Predictions of a model fitted to DFT

crystal, theory, remark, per-atom formation energy [eV atom⁻¹]
amorphous Si30Zr28Ge26Bi16 oxide, ML-r2SCAN+rVV10, a learned potential made the glass, -2.59
glassy 42.8SiO2–17Ga2O3–31.4MgO–8.8In2O3 (mol%), ML-r2SCAN+rVV10, a learned potential made the glass, -2.54
amorphous Si73Li20Co7 oxide, ML-r2SCAN+rVV10, a learned potential made the glass, -2.86
glassy Ga22Si28W3Te47, ML-r2SCAN+rVV10, a learned potential made the glass, -0.06
glassy 40.8La2O3–40PbO–19.2Bi2O3 (mol%), ML-r2SCAN+rVV10, a learned potential made the glass, -2.52
amorphous Si75Sb25 oxide, ML-r2SCAN+rVV10, a learned potential made the glass, -2.57
glassy Ta0.57Si0.27Ge0.16O1.748N0.358, ML-r2SCAN+rVV10, a learned potential made the glass, -2.50
glassy H51B37O5Si7 (ρ = 2.464 g/cm³), ML-r2SCAN+rVV10, a learned potential made the glass, -0.01
amorphous Sb25P13Ga62, ML-r2SCAN+rVV10, a learned potential made the glass, -0.02
amorphous Sb4S69Te27, ML-r2SCAN+rVV10, a learned potential made the glass, 0.12
glassy 70.7WO3–8.7Ga2O3–16.3MgO–4.3ZnO (mol%), ML-r2SCAN+rVV10, a learned potential made the glass, -2.28
glassy Hf0.94Al0.06O1.177N0.529, ML-r2SCAN+rVV10, a learned potential made the glass, -3.05
glassy 80Ta2O5–20In2O3 (mol%), ML-r2SCAN+rVV10, a learned potential made the glass, -2.86
glassy Al4Se59Sn37, ML-r2SCAN+rVV10, a learned potential made the glass, -0.33
glassy 55La2O3–45Ta2O5 (mol%), ML-r2SCAN+rVV10, a learned potential made the glass, -3.49
glassy C50Co50 (ρ = 1.859 g/cm³), ML-r2SCAN+rVV10, a learned potential made the glass, 0.56
glassy 82.4HfO2–11.8Ta2O5–5.9Al2O3 (mol%), ML-r2SCAN+rVV10, a learned potential made the glass, -3.54
amorphous Zr41Fe38B21 oxynitride with 95% N, ML-r2SCAN+rVV10, a learned potential made the glass, -1.13
amorphous In27Ge12Se52Lu9, ML-r2SCAN+rVV10, a learned potential made the glass, -0.64
amorphous Sb26Ge39Se35, ML-r2SCAN+rVV10, a learned potential made the glass, -0.03
glassy 54.3SnO2–23.5In2O3–22.2ZrO2 (mol%), ML-r2SCAN+rVV10, a learned potential made the glass, -2.13
glassy 56.2B2O3–25ZnO–18.8SiO2 (mol%), ML-r2SCAN+rVV10, a learned potential made the glass, -2.46
glassy 63SnO2–37GeO2 (mol%), ML-r2SCAN+rVV10, a learned potential made the glass, -1.69
glassy 47.4TiO2–33.7ZrO2–13.7SiO2–5.3Al2O3 (mol%), ML-r2SCAN+rVV10, a learned potential made the glass, -3.35